# Machine-learning estimates for real and hypothetical materials (not calculations)

ML-r2SCAN meta-GGA run on Pb3C2Br6N8 (space group Pbcm) finished: e⁻ polaron eff. mass = 2.06 m0
ML-r2SCAN+rVV10 and r2SCAN run on zinc phosphorus triselenide (Zn2P2Se6) (space group R-3) finished: e⁻ polaron eff. mass = 0.218 m0
ML-r2SCAN meta-GGA run on PrGdO3 (space group Pnma) finished: e⁻ polaron eff. mass = 8.5 m0
ML-r2SCAN meta-GGA run on CaMg2MoN4 (space group Pmn21) finished: e⁻ polaron eff. mass = 3.77 m0
ML-r2SCAN meta-GGA run on Sr3Co4O9 (space group P-1) finished: e⁻ polaron eff. mass = 7.4 m0
ML-r2SCAN+rVV10 and r2SCAN run on Ca2SnSe4 (space group P63/mcm) finished: e⁻ polaron eff. mass = 0.361 m0
ML-r2SCAN+rVV10 and r2SCAN run on Sr3Bi2Te2O4 (space group R-3m) finished: e⁻ polaron eff. mass = 0.45 m0
ML-r2SCAN meta-GGA run on SrAl(BO3)F2 (space group Pc) finished: e⁻ polaron eff. mass = 1.10 m0
ML-r2SCAN meta-GGA run on Sc3La3C2O5 (space group P63/mmc) finished: e⁻ polaron eff. mass = 0.77 m0
ML-r2SCAN+rVV10 and r2SCAN run on RbGeF3 (space group R3m) finished: e⁻ polaron eff. mass = 2.87 m0
ML-r2SCAN meta-GGA run on MgGa2GeN4 (space group I-42m) finished: e⁻ polaron eff. mass = 0.236 m0
ML-r2SCAN+rVV10 and r2SCAN run on Mg3HgSe4 (space group Pmn21) finished: e⁻ polaron eff. mass = 0.228 m0
ML-r2SCAN meta-GGA run on barium aluminum tantalate (Ba2AlTaO6) (space group P21/c) finished: e⁻ polaron eff. mass = 2.50 m0
ML-r2SCAN meta-GGA run on Hf3BN5 (space group Pnma) finished: e⁻ polaron eff. mass = 0.75 m0
ML-r2SCAN meta-GGA run on calcium metaborate (CaB2O4) (space group P21/c) finished: e⁻ polaron eff. mass = 3.43 m0
ML-r2SCAN meta-GGA run on Mg2ZnCdTe4 (space group I-42m) finished: e⁻ polaron eff. mass = 0.165 m0
ML-r2SCAN meta-GGA run on Y2Tl2B2P4O19 (space group P212121) finished: e⁻ polaron eff. mass = 1.49 m0
ML-r2SCAN meta-GGA run on AlLuS3 (space group R-3) finished: e⁻ polaron eff. mass = 1.04 m0
ML-r2SCAN meta-GGA run on rubidium perchlorate (RbClO4) (space group P1) finished: e⁻ polaron eff. mass = 2.12 m0
ML-r2SCAN meta-GGA run on KScGe2O6 (space group C2/c) finished: e⁻ polaron eff. mass = 0.70 m0
ML-r2SCAN+rVV10 and r2SCAN run on RbBaPS4 (space group Pnma) finished: e⁻ polaron eff. mass = 1.46 m0
ML-r2SCAN meta-GGA run on Hg4ZnS5 (space group R3m) finished: e⁻ polaron eff. mass = 0.058 m0
ML-r2SCAN+rVV10 and r2SCAN run on RbNdSe2 (space group R-3m) finished: e⁻ polaron eff. mass = 0.78 m0
ML-r2SCAN+rVV10 and r2SCAN run on CeAlS3 (space group P21/m) finished: e⁻ polaron eff. mass = 2.83 m0
ML-r2SCAN+rVV10 and r2SCAN run on Ca3SnSe4 (space group P-43m) finished: e⁻ polaron eff. mass = 0.60 m0
ML-r2SCAN meta-GGA run on Ca5NbN5 (space group Pbcm) finished: e⁻ polaron eff. mass = 0.59 m0
ML-r2SCAN+rVV10 and r2SCAN run on SbO2I (space group Pnma) finished: e⁻ polaron eff. mass = 0.48 m0
ML-r2SCAN meta-GGA run on Na2BiSbSe4 (space group P21/m) finished: e⁻ polaron eff. mass = 0.320 m0
ML-r2SCAN meta-GGA run on Na2PdS2 (space group Cmc21) finished: e⁻ polaron eff. mass = 1.17 m0
ML-r2SCAN meta-GGA run on HfNF (space group P21/c) finished: e⁻ polaron eff. mass = 1.83 m0
ML-r2SCAN+rVV10 and r2SCAN run on Sr3In2Te2S4 (space group R-3m) finished: e⁻ polaron eff. mass = 0.278 m0
ML-r2SCAN meta-GGA run on KYO2 (space group R-3m) finished: e⁻ polaron eff. mass = 1.30 m0